Values estimated by a neural network for materials that may not exist (not calculations):

When tetragonal Sc₂PdZr [P4/mmm] is calculated with ML-r²SCAN, the CIELAB lightness L* is 79.4.
We ran ML-r²SCAN on tetragonal Co₂NiCaN [P4/mmm] and found that its CIELAB lightness L* is 74.4.
We ran ML-r²SCAN on rhombohedral Co₃Fe₂Si₂ [R3m] and found that its CIELAB lightness L* is 78.4.
We ran ML-r²SCAN on trigonal Th₁₅Sc₂Os₆PdAu₉ [P3m1] and found that its CIELAB lightness L* is 79.2.
When orthorhombic Hf₂CoIrGa₂ [Ibam] is calculated with ML-r²SCAN, the CIELAB lightness L* is 76.2.
We ran ML-r²SCAN on tetragonal NiSb₂Pt₂ [I4/mmm] and found that its CIELAB lightness L* is 82.0.
When trigonal YAl₅Cu₈Ni₂ [P3̄] is calculated with ML-r²SCAN, the CIELAB lightness L* is 81.0.
When Ca2MnC3 [Pbam] is calculated with ML-r²SCAN, the CIELAB lightness L* is 64.6.
We ran ML-r²SCAN on tetragonal Hf₃Rh₂Cu [P4/mmm] and found that its CIELAB lightness L* is 76.6.
We ran ML-r²SCAN on orthorhombic CCu₅In₂ [Immm] and found that its CIELAB lightness L* is 80.3.
When tetragonal Hf₂Ni₉Sn [P4/mmm] is calculated with ML-r²SCAN, the CIELAB lightness L* is 82.0.
We ran ML-r²SCAN on Lu3Ru2In3 [Cmcm] and found that its CIELAB lightness L* is 76.7.
When monoclinic Si₅In₆ [C2/m] is calculated with ML-r²SCAN, the CIELAB lightness L* is 82.3.
We ran ML-r²SCAN on tetragonal PbY₇N₇ [P4/mmm] and found that its CIELAB lightness L* is 53.0.
When hexagonal SrY₁₂Al₂Se₁₂ [P6₃/mmc] is calculated with ML-r2SCAN+rVV10, the CIELAB lightness L* is 66.4.
We ran ML-r²SCAN on tetragonal Hf₂Nb₆Al₈Pt [P4/mmm] and found that its CIELAB lightness L* is 78.8.
We ran ML-r²SCAN on monoclinic La₄Sn₃ [C2/m] and found that its CIELAB lightness L* is 74.6.
When La3SnWN [P21/m] is calculated with ML-r2SCAN+rVV10, the CIELAB lightness L* is 73.1.
We ran ML-r²SCAN on tetragonal HfPtAl₅ [P4/mmm] and found that its CIELAB lightness L* is 77.7.
We ran ML-r²SCAN on tetragonal ZrCuMg₂ [I4/mmm] and found that its CIELAB lightness L* is 76.0.
When La3Y4Ni3Sn16Pd9 [P3m1] is calculated with ML-r²SCAN, the CIELAB lightness L* is 77.7.
We ran ML-r²SCAN on orthorhombic La₂RhN [Cmcm] and found that its CIELAB lightness L* is 73.9.
We ran ML-r²SCAN on Zr2MoPd2 [P4/mbm] and found that its CIELAB lightness L* is 78.7.
We ran ML-r²SCAN on cubic Mg₂Zr₂In₃Pt₆ [Fm3̄m] and found that its CIELAB lightness L* is 75.8.